Machine-learning estimates for known or invented materials (not simulated directly):

ML-r2SCAN with HSE06's shift run on amorphous Si83Fe17 oxide (remark: a learned potential made the glass; this method failed a lab check) finished: predicted Eg (Tauc) = 5.18 eV
ML-DFT (r2SCAN) run on strontium palladium arsenide SrPd2As2 (P4/nmm, #129) finished: K0 = 94 GPa
ML-DFT (r2SCAN) run on Nb5W4 (Cmce), (401) surface finished: E_vac − EF = 4.29 eV
ML-r2SCAN+rVV10 run on BaSr2GeS4 (Cmcm, #63) finished: average electron effective mass = 0.50 m_e
ML-DFT (r2SCAN) run on Y3Rh2PdSn3 (P-62m) (remark: without LO-TO splitting) finished: maximum zone-center phonon frequency (no LO-TO splitting) = 200 cm^-1
ML-DD-RSH-CAM run on hafnium titanate (HfTiO4) (P2/c, #13), Al substitutional on Ti (remark: further charges may be stable) finished: ε(+/0) − Ev = 1.28 eV
ML-RPBE run on Ni3P2 (P-4m2), (111) surface finished: adsorption energy of atomic nitrogen at the GGA-RPBE level = 0.71 eV
ML-DFT (r2SCAN) run on scandium gallium tin oxide Sc6GaSn8O2 (R3, #146) finished: E_form = -1.06 eV/atom